Within ML-HSE06, monoclinic MgPb₁₄Sn₁₇ [Pm, #6] is found to have an estimated bandgap energy of 0.00 eV.
Chlorine at an interstitial site (Clᵢ) in orthorhombic ordered Sc₀.₂₅Al₀.₇₅N [Amm2, #38] was studied in an ML model of the study of a defect (r2SCAN, against HSE06's band edges) (remark: further charges may be stable), where its defect formation energy E_f (EF at midgap, most favorable chemical potentials) equals 6.52 eV.
ZnGa₂S₄(100) covered by NaCl(110) was studied in ML-r2SCAN+rVV10 with HSE06 band edges, where its valence band offset ΔEv (positive if lower in ZnGa₂S₄) equals -0.13 eV.
cubic BiCl₆NaRb₂ [Fm3̄m, #225] was studied in ML-HSE06, where its optical permittivity ε_opt equals 2.87.
rhombohedral BaHg₂Pd₂ [R3̄m, #166] was studied in ML-r2SCAN, where its plasma energy equals 4.39 eV.
Within ML-r2SCAN+rVV10, cubic Au₄Bi₄La₄Na₃Y [F4̄3m, #216] is found to have a me* of 0.38 m0.
Within ML-r2SCAN+rVV10, glassy Al₀.₅₇Y₀.₂₂Hf₀.₂₁O₀.₉₇₇N₀.₄₁₉ (remark: a learned potential made the glass) is found to have an elastic modulus of 147 GPa.
Dy2Si2O7 [C2/m] was studied in ML-r2SCAN, where its static relative permittivity equals 8.9.